Machine-learning estimates for materials that may not exist (not calculations).

We ran ML-r2SCAN+rVV10 on Be3Sc2GeSe4 [C2] and found that its shear modulus is 48.2 GPa.